# Neural-network predictions for possibly hypothetical materials

[ML-r2SCAN shifted to the HSE06 gap] MgHfB₂O₆ (space group R-3, #148): optical birefringence (λ → ∞) = 0.081
[ML-r2SCAN+rVV10 shifted to the HSE06 gap] C₆H₆AgLiO₇ (space group P-1, #2): optical birefringence (λ → ∞) = 0.194
[ML-r2SCAN+rVV10 shifted to the HSE06 gap] RbAtBr₂ (space group R-3m, #166): optical birefringence (λ → ∞) = 0.69
[ML-r2SCAN shifted to the HSE06 gap] BaZnP2S7 (space group C2): optical birefringence (λ → ∞) = 0.112
[ML-r2SCAN+rVV10 shifted to the HSE06 gap] MgSnPdC2N2 (space group P-1): optical birefringence (λ → ∞) = 0.67
[ML-r2SCAN+rVV10 shifted to the HSE06 gap] MgK₂GeSe₄ (space group I-42m, #121): optical birefringence (λ → ∞) = 0.158
[ML-r2SCAN+U+rVV10 shifted to the HSE06 gap] SnCrKCl₆ (space group P312, #149): optical birefringence (λ → ∞) = 0.088
[ML-r2SCAN shifted to the HSE06 gap] Li₃HF₆ (space group P2₁/c, #14): optical birefringence (λ → ∞) = 0.234
[ML-r2SCAN shifted to the HSE06 gap] SrGd2SnO6 (space group R3): optical birefringence (λ → ∞) = 0.039
[ML-r2SCAN+U shifted to the HSE06 gap] Zr₃Mn₅O₁₆ (space group Cm, #8): optical birefringence (λ → ∞) = 0.136
[ML-r2SCAN+rVV10 shifted to the HSE06 gap] C₁₆H₁₄N₈S₂ (space group P2₁/c, #14): optical birefringence (λ → ∞) = 0.37
[ML-r2SCAN shifted to the HSE06 gap] RhKCsF₅ (space group P-1, #2): optical birefringence (λ → ∞) = 0.046